Cs4Cd2PPbI3Cl9 (P-3m1) by ML-r2SCAN+rVV10 -> electron band mass 0.6 m₀
Cr2Ta2O11 (R-3m) by ML-r2SCAN+rVV10 -> electron band mass 1.3 m₀
Li3TlGa3AgF16 (P21/c) by ML-r2SCAN+rVV10 -> electron band mass 0.8 m₀
Sr3Al4B2H24 (I-42d) by ML-r²SCAN -> electron band mass 1.1 m₀
Be6BN4 (R3m) by ML-HSE06 with spin-orbit coupling where it matters, over all directions -> electron band mass 0.5 m₀
La2URuAuO8 (Pmc21) by ML-r2SCAN+U -> electron band mass 9 m₀
BaSr3Ca2W6O24 (P2/m) by ML-r²SCAN -> electron band mass 4 m₀
Na6Li3Ce2Ni9O22 (Pc) by ML-r2SCAN+U -> electron band mass 3 m₀